Rough figures, taken from calculations and perturbed at random

When the Ge vacancy beside a V_Ge vacancy in SiGe, ordered as zinc blende (the real alloy is random) is calculated with approximate HSE06 (remark: v_Ge–v_Ge(+1) can rearrange into a lower defect; v_Ge–v_Ge(0) can rearrange into a lower defect; at or just beyond a band edge in HSE06), the +1/0 ionization level above the VBM is 0.16 eV.